Estimates, from a fitted model

For each compound: ML-estimated volume per atom [Å³]; ML-estimated thermal conductivity [W/(cm K)]; ML-estimated bulk modulus [GPa]; ML-estimated Youngs modulus [GPa]
EuNa2CO4 13.32 0.025 55 69
Er2Rh3Ge2 17.38 0.10 148 178
MgGdB4 11.03 0.29 150 276
PtAg2Se3 21.3 0.0062 56 43.8
H6OsCCl3O4 13.13 0.013 14.3 19.4
Rh2Zr 16.00 0.13 205 235
Ti4Y2Sr2CO16 12.14 0.013 127 153
Mg3Mn2O7 [Cmc21] 9.89 0.045 159 225
Rb2H4RuNCl5O3 18.81 0.0079 13.9 16.5
Ag2GeP2 18.86 0.018 77 79
Li2As4Zn4O15 12.57 0.026 69 78
C12H14B4O5 9.87 0.044 11.8 19.2
MoK2Cl4O2 23.7 0.008 14.5 19.4
ZrLaCl5O16 15.20 0.017 26.2 33.9
Mn3O10 14.15 0.043 16.4 27.1
CsInSnS4 [P212121] 30.7 0.009 17.2 25.0